Estimates, from a fitted model

# ML-estimated volume per atom [Å³]; ML-estimated formation enthalpy [eV/atom]; ML-estimated Debye temperature Θ_D [K]
Cs3Nb3Si2O13 | 15.4 -2.85 390
Bi0.82Sb0.18 | 35 -0.01 129
W4O9 | 11.4 -2.06 447
C0.02N0.98 | 19.2 0.24 101
LaRh3B1.8Si0.2 | 13.9 -0.73 479
NaSb3O8 | 11.5 -1.68 503
La3NbSn2As4O21 | 14.0 -2.38 379
Sr4MnGa4Cl4O21 | 14.5 -1.72 330